Predictions of a model fitted to DFT for materials that may not exist (not calculations).

Compound; Symmetry; Case; Theory; Result
La12Si5Cu; #12; -; ML-r2SCAN+rVV10; intraband plasma frequency 1.69 eV
FrF; Fm-3m; (100) surface; ML-r²SCAN; surface formation energy 0.13 J/m2